amorphous Ti18.1Ta7.8P5.3O68.8 by ML-r2SCAN with HSE06's shift (remark: a learned potential made the glass; this method failed a lab check) => predicted Tauc gap energy ET 4.20 eV
Sc9Ta3AlCo2S23 in P1, No. 1, (111) facet by ML-r2SCAN+rVV10 => E_surf 0.74 J m⁻²
Re(0001) on a NiGe(011) (MnP type) substrate by ML-r2SCAN+rVV10 (remark: this method failed a lab check) => work of interfacial separation per unit area 3.26 J m⁻²
barium gallium titanium nitride Ba3GaTiN4 in C2, No. 5 by ML-r2SCAN and PBEsol+U => ε(0) 22.0
indium yttrium nitride InY3N4 in Cm, No. 8, (010) facet, from the bulk band edges by ML-r2SCAN meta-GGA => ionization potential 3.65 eV
amorphous SiTeS (atomic ratio Si:Te:S = 31:13:56) by an ML model of a learned potential => mass density ρm 2.14 g/cm^3
HfP2Se6 in Fdd2, No. 43 by ML-r2SCAN+rVV10 (remark: without LO-TO splitting) => highest Γ-point phonon frequency 502 1/cm
Ba4LaSbO8 in Cmmm, No. 65, (010) facet, from the bulk band edges by ML-r2SCAN meta-GGA => ionization potential 3.73 eV